Q: What does ML-r2SCAN+rVV10 give for the (103) surface of PbBi2Nb2O9 [I4/mmm]?
A: The IP is 6.20 eV.

Q: What does ML-r2SCAN meta-GGA give for the (102) face of MgBe3Te4 [#121]?
A: The IP is 5.71 eV.